Surrogate-model predictions

compound & method & remark & interfacial work of separation [J/m^2] \\
\hline
RbSmO$_{2}$(0001)/ZnO(10$\bar{1}$0) & ML-predicted r²SCAN+rVV10 & - & 0.48 \\
TbAs(100)/KAuO$_{2}$(010) & ML-predicted r²SCAN+rVV10 & this method failed a lab check: work of separation & 0.32 \\
LaNi$_{2}$(111)/ThN(100) & ML-predicted r²SCAN+rVV10 & - & 1.54 \\
I4/mmm In(001) on R-3c AlF3(10-14) & ML-predicted r²SCAN+rVV10 & this method failed a lab check: work of separation & 0.21 \\